formula & symmetry & method & remark & top zone-centre optical mode [cm⁻¹] \\
\hline
PtBe$_{2}$O$_{4}$ & Imma & ML-r²SCAN & without LO-TO splitting & 873 \\